In0.1875Al0.375Ga0.4375Sb–InAlSb (In fraction 0.375) heterointerface, strained to GaSb (110); ML-HSE06 with spin–orbit coupling (remark: this method failed a lab check); valence band discontinuity ΔEv (positive if higher in the first layer): 0.04 eV
GaSb/In0.9375Ga0.0625As0.1875P0.8125 on InP(001); ML-HSE06 with spin–orbit coupling (remark: this method failed a lab check); valence band discontinuity ΔEv (positive if higher in the first layer): 1.16 eV
Hg0.3125Zn0.6875Se/MgSe0.9375Te0.0625 on GaAs(001); ML-HSE06 with spin–orbit coupling (remark: this method failed a lab check); valence band discontinuity ΔEv (positive if higher in the first layer): 0.68 eV
In0.25Ga0.75As0.0625Sb0.9375–AlGaSb (Al fraction 0.1875) heterointerface, strained to InP (001); ML-HSE06 with spin–orbit coupling (remark: this method failed a lab check); valence band discontinuity ΔEv (positive if higher in the first layer): 0.14 eV
indium phosphide–ZnMgSe (Zn fraction 0.75) heterointerface, strained to InP (110); ML-HSE06 with spin–orbit coupling (remark: this method failed a lab check); valence band discontinuity ΔEv (positive if higher in the first layer): 0.60 eV
AlGaAs (Al fraction 0.3125)–GaAsP (P fraction 0.0625) heterointerface, strained to GaAs0.3125P0.6875 (001); ML-HSE06 with spin–orbit coupling (remark: this method failed a lab check); valence band discontinuity ΔEv (positive if higher in the first layer): -0.15 eV
InAlP (In fraction 0.5625)–gallium arsenide heterointerface, strained to GaAs0.9375Sb0.0625 (001); ML-HSE06 with spin–orbit coupling (remark: this method failed a lab check); valence band discontinuity ΔEv (positive if higher in the first layer): -0.71 eV
InGaSb (In fraction 0.5625)–indium antimonide heterointerface, strained to InAs0.625Sb0.375 (110); ML-HSE06 with spin–orbit coupling (remark: this method failed a lab check); valence band discontinuity ΔEv (positive if higher in the first layer): -0.15 eV
In0.1875Al0.8125As0.1875Sb0.8125/In0.25Al0.75Sb on GaSb(110); ML-HSE06 with spin–orbit coupling (remark: this method failed a lab check); valence band discontinuity ΔEv (positive if higher in the first layer): -0.22 eV
GaAsSb (Sb fraction 0.6875)–gallium antimonide heterointerface, strained to InP (001); ML-HSE06 with spin–orbit coupling (remark: this method failed a lab check); valence band discontinuity ΔEv (positive if higher in the first layer): -0.27 eV
InAsP (P fraction 0.5)–In0.3125Al0.6875As0.5625Sb0.4375 heterointerface, strained to In0.625Al0.375As (001); ML-HSE06 with spin–orbit coupling (remark: this method failed a lab check); valence band discontinuity ΔEv (positive if higher in the first layer): -0.30 eV
AlAsSb (Sb fraction 0.5)–germanium heterointerface, strained to InP (110); ML-HSE06 with spin–orbit coupling (remark: this method failed a lab check); valence band discontinuity ΔEv (positive if higher in the first layer): -0.76 eV
InGaAs (In fraction 0.125)–zinc selenide heterointerface, strained to ZnSe (110); ML-HSE06 with spin–orbit coupling (remark: this method failed a lab check); valence band discontinuity ΔEv (positive if higher in the first layer): 1.05 eV
InAlAs (In fraction 0.625)–CdSSe (Se fraction 0.1875) heterointerface, strained to InP (001); ML-HSE06 with spin–orbit coupling (remark: this method failed a lab check); valence band discontinuity ΔEv (positive if higher in the first layer): 1.08 eV
ZnSeTe (Te fraction 0.3125)–AlAsP (P fraction 0.625) heterointerface, strained to GaAs (001); ML-HSE06 with spin–orbit coupling (remark: this method failed a lab check); valence band discontinuity ΔEv (positive if higher in the first layer): 0.36 eV
CdSSe (Se fraction 0.1875)–MgSSe (Se fraction 0.6875) heterointerface, strained to GaAs (110); ML-HSE06 with spin–orbit coupling (remark: this method failed a lab check); valence band discontinuity ΔEv (positive if higher in the first layer): 0.55 eV
AlGaSb (Al fraction 0.4375)–AlAsSb (Sb fraction 0.875) heterointerface, strained to In0.375Al0.625As (001); ML-HSE06 with spin–orbit coupling (remark: this method failed a lab check); valence band discontinuity ΔEv (positive if higher in the first layer): 0.37 eV
Al0.875Ga0.125As0.25Sb0.75–aluminum antimonide heterointerface, strained to GaSb (001); ML-HSE06 with spin–orbit coupling (remark: this method failed a lab check); valence band discontinuity ΔEv (positive if higher in the first layer): -0.03 eV
HgCdS (Hg fraction 0.6875)–InAsP (P fraction 0.875) heterointerface, strained to InP (001); ML-HSE06 with spin–orbit coupling (remark: this method failed a lab check); valence band discontinuity ΔEv (positive if higher in the first layer): -0.34 eV
AlAs0.1875P0.625Sb0.1875–aluminum arsenide heterointerface, strained to GaAs (001); ML-HSE06 with spin–orbit coupling (remark: this method failed a lab check); valence band discontinuity ΔEv (positive if higher in the first layer): 0.16 eV
In0.6875Ga0.3125As/Al0.1875Ga0.8125Sb on GaP0.4375Sb0.5625(001); ML-HSE06 with spin–orbit coupling (remark: this method failed a lab check); valence band discontinuity ΔEv (positive if higher in the first layer): -0.74 eV
ZnO/Al0.125Ga0.875N on Al0.35Ga0.65N(0001); ML-HSE06 with spin–orbit coupling (remark: this method failed a lab check); valence band discontinuity ΔEv (positive if higher in the first layer): 0.20 eV
AlP0.3125Sb0.6875/Al0.1875Ga0.8125Sb on GaSb(001); ML-HSE06 with spin–orbit coupling (remark: this method failed a lab check); valence band discontinuity ΔEv (positive if higher in the first layer): -0.47 eV
AlAsSb (Sb fraction 0.6875)–InAsSb (Sb fraction 0.125) heterointerface, strained to Ge (110); ML-HSE06 with spin–orbit coupling (remark: this method failed a lab check); valence band discontinuity ΔEv (positive if higher in the first layer): -0.13 eV